Estimates for ideal, clean interfaces

## Ag(111) on V-ended V3Si(111) (A15 structure)
estimated r2SCAN+rVV10 results
remark: this method has passed no lab check, and failed one on pairs that react
interface separation energy: 2.55 J m-2

## NaCl(100) with a NbGa$_3$(101) overlayer
estimated r2SCAN+rVV10 results
remark: this method failed a lab check: work of separation
work of separation per unit area: 0.37 J m-2

## KCl(110) with a SrGa$_4$(112) overlayer
estimated r2SCAN+rVV10 results
remark: this method failed a lab check: work of separation
work of separation per unit area: 0.5 J m-2

## Nb$_2$C(100) with a ZrTe(11$\bar{2}$0) overlayer
estimated r2SCAN+rVV10 results
work of separation per unit area: 2.4 J m-2

## IrGe(011) with a Pd$_4$Se(110) overlayer
estimated r2SCAN+rVV10 results
work of separation per unit area: 3.22 J m-2

## SrNiF$_6$(11$\bar{2}$0) with a K$_3$Sb(10$\bar{1}$0) overlayer
estimated r2SCAN+rVV10 results
work of separation per unit area: 1.87 J m-2

## P6/mmm NbB2(0001) on P6/mmm CoSn(0001)
estimated r2SCAN+rVV10 results
work of separation per unit area: 5.37 J m-2

## trigonal Hf2N2S(0001) on tetragonal Cu2ZnGeS4(001)
estimated r2SCAN+rVV10 results
work of separation per unit area: 0.79 J m-2

## Hf$_2$Si(211) with a Fe$_3$Al(100) overlayer
estimated r2SCAN+rVV10 results
work of separation per unit area: 3.85 J m-2

## Bi(0001) coating on NiGe(111)
estimated r2SCAN+rVV10 results
remark: this method has passed no lab check, and failed one on pairs that react
interface separation energy: 0.85 J m-2

## LaPt$_2$(111) with a Ti$_8$C$_5$(0001) overlayer
estimated r2SCAN+rVV10 results
work of separation per unit area: 3.35 J m-2

## cubic CsPbBr$_3$(100) with a MgGeAs$_2$(001) overlayer
estimated r2SCAN+rVV10 results
work of separation per unit area: 0.62 J m-2